Estimated by a model fitted to DFT

Na(110) [Im-3m] deposited on CuAu(001) [P4/mmm] | estimated r2SCAN+rVV10 | work of separation 1.55 J/m²
TaN(10-10) [P-6m2] deposited on NbGa3(001) [I4/mmm] | estimated r2SCAN+rVV10 | work of separation 2.37 J/m²